These calculated values have been blurred a little, so none is exact

At the approximate r2SCAN level, diffusing B interstitials carrying total charge +3 in HfO2 (space group P21/c) (monoclinic) shows a migration barrier (along [0 0 1]) of 0.32 eV.